compound & space group & case & functional & remark & result \\
\hline
amorphous Ca0.5P0.5O1.5N0.17 on a GaN substrate & - & - & ML-r2SCAN with hybrid band edges & a learned potential made the glass; this method failed a lab check & electron barrier 3.3 eV \\
CaZn2Se3 & Cc & at 300 K & ML-DFT (r2SCAN) & - & isotopically pure lattice thermal conductivity 1.8 W/(m K) \\
amorphous Ga30W39Si31 (ρ = 2.998 g/cm³) & - & - & ML-r2SCAN+rVV10 & a learned potential made the glass & Young's modulus 237 GPa \\
In2AsP & I-42d & (110) surface, from the bulk band edges & ML-r2SCAN+rVV10 & - & ionization potential 5.2 eV \\
amorphous Ge29Si13Sb11Se47 & - & - & ML-r2SCAN+D3 & a learned potential made the glass & formation energy -0.1 eV/atom \\
cubic lithium bismuth selenide (LiBiSe2) & No. 227 & - & ML-DFT (r2SCAN) & - & electronic permittivity by r2SCAN 11 \\
TiSi2(111) [Fddd] on top of trigonal La2O3(01-11) & - & - & ML-r2SCAN+rVV10 with HSE06 band edges & this method failed a lab check & electron barrier 1.9 eV \\
cubic Fe-Mo-Os compound Fe2MoOs & No. 225 & - & ML-DFT (r2SCAN) & - & bulk modulus 241 GPa \\
monoclinic scandium sulfide (Sc2S5) & No. 12 & (10-1) face, from the bulk band edges & ML-hybrid DFT (HSE06) & - & ionization potential 6.0 eV \\
hexagonal AlP (aluminum phosphide) & No. 186 & Be_Al & an ML model of the study of a defect (r2SCAN, against HSE06's band edges) & further charges may be stable & defect's formation energy in mid-gap, under the growth that favours it 0.3 eV \\
TlGaTe2 & C2 & (110) surface & ML-RPBE & - & adsorption energy of N by RPBE 2.0 eV \\
amorphous 46.6SrO–13.6In2O3–25SiO2–14.8HfO2 (mol%) & - & - & ML-r2SCAN+rVV10 & a learned potential made the glass & density 5.3 g/cm³ \\
orthorhombic Ba2O4C & No. 19 & - & ML-hybrid DFT (HSE06) & - & electronic permittivity 3.0 \\
Ni3Pd4Ca & I4/mmm & (110) surface & ML-DFT (r2SCAN) & - & work function 3.8 eV \\
monoclinic gallium tin oxide (Ga4SnO8) & No. 12 & - & ML-r2SCAN+rVV10, averaged at 300 K & - & mean hole mass 5 mₑ \\
monoclinic yttrium scandium sulfide (Y3Sc4S8) & No. 12 & (001) face & an ML model of the study of adsorption in HSE06+D4 (starting from r2SCAN+rVV10's structures) & - & adsorption energy of S by HSE06+D4 -1.8 eV \\